CaNiCuP2 in #119
functional: ML-r²SCAN
density: 5.0 g/cm³

Cd2MnS3 in Cm
functional: ML-HSE06+D3
density: 4.5 g/cm³